Estimated by a model fitted to DFT

crystal  symmetry  system  method  remark  transition level above valence band (-3/-4) [eV]
monoclinic HfO2  P21/c  Mn–F defect pair (Mn_Hf–F_i)  ML-DFT-HSE06  shallow levels aren't counted  5.22